Machine-learning estimates for real and hypothetical materials:

We ran ML-r2SCAN on Ga1 Ho2 O6 Sc1 (No. 14) (at a temperature of 300 K) and found that its phonon thermal conductivity of the isotopically pure crystal is 5.1 W/m-K. We ran ML-r2SCAN+rVV10 on In1 S3 Y1 (No. 2) and found that its r2SCAN-BTE orientationally averaged lattice thermal conductivity at 300 K in the isotopically pure limit is 1.58 W/m-K.